Machine-learning estimates, not calculations

Task: estimate the estimated r²SCAN+rVV10 result for the Pd₃S(001)/CuGaS₂(101) interface (remark: this method failed a lab check: work of separation).
Answer: work of separation 1.53 J/m2

Task: estimate the estimated r²SCAN+rVV10 result for Pm-3m YMg(100) on Pm-3n V3Sb(100).
Answer: work of separation 2.72 J/m2

Q: What does estimated r²SCAN+rVV10 give for the Ta₄AlC₃(0001)/Bi₂SiO₅(110) interface (remark: this method failed a lab check: work of separation)?
A: The work of separation is 2.53 J/m2.

Q: What does estimated r²SCAN+rVV10 give for the monoclinic MoO₂(101̄)/CoSi₂(110) interface?
A: The work of separation is 1.95 J/m2.

Q: What does estimated r²SCAN+rVV10 give for the La₂O₂S(0001)/SrMg₂N₂(0001) interface?
A: The work of separation is 0.86 J/m2.

Task: estimate the estimated r²SCAN+rVV10 result for the Ir(110)/ZrRu(100) interface.
Answer: work of separation 5.59 J/m2

Task: estimate the estimated r²SCAN+rVV10 result for the Sr(0001)/NbIr₃(100) interface.
Answer: work of separation 2.66 J/m2

Task: estimate the estimated r²SCAN+rVV10 result for the Ti₂InN(101̄0)/Pt(100) interface.
Answer: work of separation 3.41 J/m2

Q: What does estimated r²SCAN+rVV10 give for the cubic CdSe(110)/YF₃(010) interface?
A: The work of separation is 0.42 J/m2.

Task: estimate the estimated r²SCAN+rVV10 result for the Zr₅Ge₃(101̄0)/Ti₅Se₄(100) interface.
Answer: work of separation 1.69 J/m2

Q: What does estimated r²SCAN+rVV10 give for the CuSe₂(010)/RbO(001) interface (remark: this method failed a lab check: work of separation)?
A: The work of separation is 0.35 J/m2.

Q: What does estimated r²SCAN+rVV10 give for the TiTc(100)/hexagonal MoTe₂(0001) interface (remark: this method failed a lab check: work of separation)?
A: The work of separation is 1.63 J/m2.

Task: estimate the estimated r²SCAN+rVV10 result for the Pm(0001)/LaRu₂(111) interface.
Answer: work of separation 2.48 J/m2

Task: estimate the estimated r²SCAN+rVV10 result for the CaS(100)/Pr₂O₂S(011̄1) interface.
Answer: work of separation 0.83 J/m2

Q: What does estimated r²SCAN+rVV10 give for the HfSi(210) (FeB type)–CuZn(110) interface (remark: this method has passed no lab check, and failed one on pairs that react)?
A: The work of separation is 2.65 J/m2.

Task: estimate the estimated r²SCAN+rVV10 result for the Sr₂TiO₄(001)/ZrOS(110) interface.
Answer: work of separation 1.02 J/m2

Task: estimate the estimated r²SCAN+rVV10 result for P6/mmm YCu5(10-10) on Pnma NiSi(001).
Answer: work of separation 3.39 J/m2

Q: What does estimated r²SCAN+rVV10 give for the InAs(100)/AlSb(110) interface?
A: The work of separation is 0.89 J/m2.

Task: estimate the estimated r²SCAN+rVV10 result for the FePt(101)/Sm₂O₂S(011̄1) interface (remark: this method failed a lab check: work of separation).
Answer: work of separation 1.47 J/m2

Q: What does estimated r²SCAN+rVV10 give for the V₃B₂(100)/InVO₄(011) interface (remark: this method failed a lab check: work of separation)?
A: The work of separation is 3.05 J/m2.

Task: estimate the estimated r²SCAN+rVV10 result for P42/nmc Nb4O5(101) on P63/mmc Tc(10-10).
Answer: work of separation 2.77 J/m2

Q: What does estimated r²SCAN+rVV10 give for P21/m NbSe3(001) on F-43m GaSb(110) (remark: this method failed a lab check: work of separation)?
A: The work of separation is 0.4 J/m2.

Task: estimate the estimated r²SCAN+rVV10 result for the V₂GaC(0001)/ThIr₅(101̄0) interface.
Answer: work of separation 5.62 J/m2

Q: What does estimated r²SCAN+rVV10 give for Pm-3m FeNi3(100) on R32 Ni3Se2(11-20)?
A: The work of separation is 3.66 J/m2.